Estimated by a model fitted to DFT

Within ML-estimated DFT-HSE06, Si_Hf-Mn_i in baddeleyite-type HfO2 (remark: shallow levels aren't counted) is found to have a trap level E_t − E_v (5+/4+) of 0.54 eV. Within ML-estimated DFT-HSE06, Cu_i-K_i in diamond cubic Si (space group Fd-3m) (remark: shallow levels aren't counted) is found to have a trap level E_t − E_v (+/0) of 1 eV. Within ML-estimated DFT-HSE06, La_Al-Zn_Al in w-AlN (remark: shallow levels aren't counted) is found to have a trap level E_t − E_v (0/-) of 1.31 eV. Fe on Al's site next to Ti on Al's site in alpha-Al2O3 (space group R-3c) was studied in estimated DFT-HSE06 (remark: shallow levels aren't counted), where its trap level E_t − E_v (2-/3-) equals 7.8 eV. Within ML-estimated DFT-HSE06, F_C-Mg_Si in 4H-SiC (remark: shallow levels aren't counted) is found to have a trap level E_t − E_v (+/0) of 1.83 eV. C_Si-Fe_Si in low quartz (SiO2) was studied in ML-estimated DFT-HSE06 (remark: shallow levels aren't counted), where its trap level E_t − E_v (+/0) equals 0.99 eV.